Rough figures, taken from calculations and perturbed at random

At the approximate HSE06 level, the S_P-H_i pair in zinc-blende InP shows an association energy for S_P(+1) + H_i(+1) → S_P–H_i(+2) of -0.64 eV.
According to approximate HSE06, a single Mg atom replacing Al and substitutional Mg on the Al site side by side in alpha-Al2O3 has a binding energy for all-neutral constituents of 0.29 eV.
According to approximate HSE06, the first-neighbour pair formed by B substituting for Mg and F occupying one O site in MgO in Fm-3m (remark: B_Mg–F_O can rearrange into a lower defect) has a binding energy with pair and constituents neutral of 1.29 eV.
At the approximate HSE06 level, the C_As substitutional defect and interstitial Li on neighbouring sites in zinc-blende GaAs shows a neutral-state association energy of 1.23 eV.
At the approximate HSE06 level, Ga occupying one Si site and Sc at a site normally held by Si side by side in 4H-SiC in P63mc shows a charge-conserving binding energy for Ga_Si(-1) + Sc_Si(0) → Ga_Si–Sc_Si(-1) of 0.43 eV.
According to approximate HSE06, phosphorus replacing a sulfur atom next to a vacancy on the sulfur site in 2H-MoS2 (remark: P_S–v_S(-2) has its parts in two layers) has a transition level below conduction band (-1/-2) of 0.84 eV.
At the approximate HSE06 level, the nearest-neighbour configuration of a single As atom replacing N and Fe occupying one Ga site in wurtzite GaN in P63mc shows a binding energy (positive if they attract) (As_N(+1) + Fe_Ga(0) + h⁺ → As_N–Fe_Ga(+2)) of 0.86 eV.
At the approximate HSE06 level, the Ge_Y-N_O complex in cubic Y2O3 in Ia-3 shows a transition level above valence band (+1/0) of 2.38 eV.
At the approximate HSE06 level, the La_Hf substitutional defect next to C substituting for O in Hf0.5Zr0.5O2 in hafnia's polar orthorhombic form, with Hf and Zr in alternate (001) planes shows a neutral-state association energy of 3.41 eV.
At the approximate HSE06 level, the Hf_Sn-V_Sn pair in the -4 charge state in SnO2 in P42/mnm (rutile) (remark: r2SCAN's barrier changed by -0.36 eV from the smaller supercell to the larger, so it may not be converged in the cell's size) shows an activation energy for migration (along [0 0 1]) of 3.32 eV.
At the approximate HSE06 level, Hf at an Al site next to a missing O atom in rhombohedral LaAlO3 shows a location of ε(+2/+1) above the valence band edge of 3.38 eV.
According to approximate HSE06, the nearest-neighbour pair of substitutional Ta on the Hf site and the Sr-on-Hf substitution in HfO2 in Pca21 (remark: the host may rearrange around Sr_Hf–Ta_Hf(+2); the host may rearrange around Sr_Hf(+2)) has a binding energy at E_F = the host's own trapped hole's level of -0.14 eV.
At the approximate HSE06 level, Si on the Ga sublattice with Si occupying one Ga site as its nearest neighbour in crystalline InGaZnO4, with Ga and Zn ordered in rows shows a charge-neutral pair binding energy of 0.29 eV.
At the approximate HSE06 level, a H interstitial next to an extra, interstitial H atom in zinc-blende SiGe in F-43m (an ordered alloy) shows a Fermi-level-dependent binding energy at the valence band's top of 0.87 eV.
At the approximate r2SCAN level, interstitially diffusing Al in charge state +3 in bulk hexagonal BN shows a migration barrier (within the (0 0 1) plane) of 0.8 eV.
According to approximate HSE06, interstitial Cu beside Sn at a Si site in silicon has a +1/0 level below the conduction band minimum of -0.2 eV.
At the approximate HSE06 level, C on N's site next to interstitial H in Si2N2O in Cmc21 (remark: C_N–H_i(-2) is lower with its parts further apart) shows a transition level above valence band (0/-2) of 5.75 eV.
According to approximate HSE06, the Ga vacancy in β-Ga2O3 in C2/m (remark: v_Ga(+1) can rearrange into a lower defect; the host may rearrange around v_Ga(+1); v_Ga can rearrange into a lower defect) has a +1/-1 level relative to the VBM of 1.63 eV.
At the approximate HSE06 level, Cl on Te's site next to P on Te's site in zinc-blende CdTe shows an association energy for Cl_Te(+1) + P_Te(-1) → Cl_Te–P_Te(0) of 0.38 eV.
At the approximate HSE06 level, a complex of one Ga atom in place of a host In atom and O at an interstitial site at nearest-neighbour separation in c-In2O3 shows a +1/0 ionization level above the VBM of 0.83 eV.
According to approximate HSE06, B on Al's site next to Li on Al's site in wurtzite AlN has a pair binding energy (B_Al(0) + Li_Al(-1) → B_Al–Li_Al(-1)) of 0.2 eV.
According to approximate r2SCAN, nitrogen migration by the interstitial mechanism in InGaAs2 in P-4m2 (ordered zinc-blende, charge 0, unpaired electrons: 1) (remark: In r2SCAN, at the highest saddle, a mostly filled level lies 0.45 eV above the host's conduction edge, so with that method's gap the defect may not hold this charge there) has a migration barrier (within the (0 0 1) plane) of 0.29 eV.
At the approximate HSE06 level, a nearest-neighbor pair of a V_Zn vacancy and Li on the Zn site in zinc-blende ZnSe (remark: Li_Zn–v_Zn can rearrange into a lower defect) shows a position of the 0/-1 level above the VBM of 0.1 eV.
According to approximate HSE06, a complex of Ti at a Hf site and a V_Hf vacancy in HfSiO4 in I41/amd (remark: Ti_Hf–v_Hf(-5) may not be converged; v_Hf(-4) may not be converged) has a binding energy evaluated at the conduction band's bottom of -2.18 eV.